None of the values below was calculated or measured; each is a machine-learned estimate of what the named method would yield. Some random noise has been added.

The segregation energy obtained with ML-estimated r2SCAN for the Pt interstitial in the interfacial region of Ru (hcp)/Ge(111) (remark: an idealized interface) is -1.5 eV.
For the interface segregation energy (referenced to the dopant inside the semiconductor, negative if the best interface site attracts it) for an interstitial Fe atom located at the Si(111)/Hf5Ge3 boundary (remark: an idealized interface), the ML-estimated r2SCAN value is about -2.5 eV.
If you need the minimum segregation energy (interface minus semiconductor interior, at the most favourable site) for an interface between ReSi and Si(111) containing the Zr interstitial (remark: an idealized interface), ML-estimated r2SCAN gives -1.88 eV.
The predicted segregation energy per dopant atom for the Tm (hcp)/SiGe(110) interface with Bi occupying one Si site (remark: an idealized interface), using ML-estimated r2SCAN, is about -1.7 eV.
The segregation energy per atom (most stable interface position minus a position inside the semiconductor) for the Te_Ge substitutional defect located at the Ge(111)/Sr boundary (remark: an idealized interface), according to ML-estimated r2SCAN, is -1.5 eV.
The ML-estimated r2SCAN number for the dopant segregation energy of the Al-on-Si substitution where Lu meets Si(111) (remark: an idealized interface) is -1.4 eV.
Our ML-estimated r2SCAN estimate of the segregation energy (best interface site versus semiconductor bulk, negative values favour pile-up) for an interstitial C atom at the buried interface of Ni2Ge (Co2Si type)-covered Si(110) (remark: an idealized interface) is -2.0 eV.
Estimated segregation energy (best interface site versus semiconductor bulk, negative values favour pile-up) for a substitutional Bi atom at the interface that SiGe(001) forms with MnSi (FeSi type) (remark: an idealized interface) (ML-estimated r2SCAN): about -0.46 eV.
ML-estimated r2SCAN predicts the energy of segregation (dopant at the optimal interface site minus dopant in the semiconductor) for one Zn atom in an interstitial position at the buried interface of NbCrN (relaxed from COD 1528599)-covered Si(001) (remark: an idealized interface) to be -2.30 eV.
For one Zr atom in an interstitial position at the buried interface of amorphous ErLaO3-covered Si(001) (remark: an idealized interface; a learned potential made the glass), ML-estimated r2SCAN gives the bulk-to-interface transfer energy (dopant energy at the best interface site minus that in the semiconductor) as -5.0 eV.
[ML-estimated r2SCAN] The interface segregation energy (lowest-energy interface site minus semiconductor bulk site) for one Ti atom in an interstitial position located at the Si(001)/ScAs boundary (remark: an idealized interface) is about -0.7 eV.
The value we adopt for the ML-estimated r2SCAN segregation energy (dopant energy at the best interface site minus that inside the semiconductor) of the C interstitial located at the Ge(001)/Ta boundary (remark: an idealized interface) is about -5.4 eV.
System: an interstitial Cr atom at the SiGe(110) face beneath a layer of TaB2 (remark: an idealized interface); functional: ML-estimated r2SCAN; energy of segregation (dopant at the optimal interface site minus dopant in the semiconductor): about -2.1 eV.
